ML-r2SCAN predicts that Ni5Si2Y (space group Immm) has a 11 component of the elastic stiffness tensor in Voigt notation of 255 GPa.
ML-r2SCAN predicts that O12Ti3Y4 (space group P-1) has a 11 component of the elastic stiffness tensor in Voigt notation of 280 GPa.
ML-r2SCAN+rVV10 predicts that As2Mo2SeTe (space group Pc) has a 11 component of the elastic stiffness tensor in Voigt notation of 168 GPa.
ML-r2SCAN+U gives CuFO (space group P41212) a 11 component of the elastic stiffness tensor in Voigt notation of 142 GPa.
ML-r2SCAN+rVV10 predicts that GaTe5Y5 (space group C2/m) has a 11 component of the elastic stiffness tensor in Voigt notation of 100 GPa.
ML-r2SCAN gives Nb2RuTe4 (space group C2/m) a 11 component of the elastic stiffness tensor in Voigt notation of 134 GPa.
ML-r2SCAN predicts that ErGe3O (space group Pm-3m) has a 11 component of the elastic stiffness tensor in Voigt notation of 168 GPa.
ML-r2SCAN gives AuGa4PdSr2 (space group Amm2) a 11 component of the elastic stiffness tensor in Voigt notation of 98 GPa.
ML-r2SCAN predicts that Na8O18PdSi6 (space group R-3m) has a 11 component of the elastic stiffness tensor in Voigt notation of 159 GPa.
ML-r2SCAN predicts that Al4Ca2CuIr (space group Amm2) has a 11 component of the elastic stiffness tensor in Voigt notation of 133 GPa.
ML-r2SCAN+U gives Ge4Mo2O12Ti (space group C2) a 11 component of the elastic stiffness tensor in Voigt notation of 179 GPa.
ML-r2SCAN gives CdO4PRb (space group P1) a 11 component of the elastic stiffness tensor in Voigt notation of 61 GPa.
ML-r2SCAN gives AgLa2Si (space group Cmmm) a 11 component of the elastic stiffness tensor in Voigt notation of 88 GPa.
ML-r2SCAN predicts that Ba3BiO9Zr2 (space group P-3m1) has a 11 component of the elastic stiffness tensor in Voigt notation of 256 GPa.
ML-r2SCAN gives V5Mo4Co (space group Pm-3) a 11 component of the elastic stiffness tensor in Voigt notation of 408 GPa.
ML-r2SCAN gives Mg5Ni4Cu (space group P4/mmm) a 11 component of the elastic stiffness tensor in Voigt notation of 136 GPa.
ML-r2SCAN gives Sr2NBr (space group R-3m) a 11 component of the elastic stiffness tensor in Voigt notation of 96 GPa.
ML-r2SCAN gives Ba2PdPtN (space group P4/mmm) a 11 component of the elastic stiffness tensor in Voigt notation of 114 GPa.
ML-r2SCAN predicts that CaFO3V (space group P4/nmm) has a 11 component of the elastic stiffness tensor in Voigt notation of 189 GPa.
ML-r2SCAN+rVV10 and r2SCAN predicts that In2PSb (space group P-4m2) has a 11 component of the elastic stiffness tensor in Voigt notation of 99 GPa.
ML-r2SCAN predicts that AlNa5P (space group P4/mmm) has a 11 component of the elastic stiffness tensor in Voigt notation of 28 GPa.
ML-r2SCAN gives Sr3Ca3Pb2O8 (space group P-3m1) a 11 component of the elastic stiffness tensor in Voigt notation of 157 GPa.
ML-r2SCAN gives Sc3Zr4Al (space group Immm) a 11 component of the elastic stiffness tensor in Voigt notation of 133 GPa.
ML-r2SCAN gives O7Y4Zn (space group C2/c) a 11 component of the elastic stiffness tensor in Voigt notation of 220 GPa.
ML-r2SCAN gives HoLaSi3 (space group I4mm) a 11 component of the elastic stiffness tensor in Voigt notation of 135 GPa.
ML-r2SCAN gives Ga2Hg2Sr (space group I4/mmm) a 11 component of the elastic stiffness tensor in Voigt notation of 83 GPa.
ML-r2SCAN gives SrCoAlO2 (space group I-4m2) a 11 component of the elastic stiffness tensor in Voigt notation of 213 GPa.
ML-r2SCAN predicts that Ge5Mo3Nb12S18 (space group I4/m) has a 11 component of the elastic stiffness tensor in Voigt notation of 185 GPa.
ML-r2SCAN gives AgMg8Rh2 (space group C2/m) a 11 component of the elastic stiffness tensor in Voigt notation of 99 GPa.
ML-r2SCAN gives AlB2Zr2 (space group Cmmm) a 11 component of the elastic stiffness tensor in Voigt notation of 336 GPa.
ML-r2SCAN gives LaRh2Sb2 (space group P-3m1) a 11 component of the elastic stiffness tensor in Voigt notation of 157 GPa.
ML-r2SCAN gives Hf9Ir3N6Sb4Zr2 (space group Cm) a 11 component of the elastic stiffness tensor in Voigt notation of 276 GPa.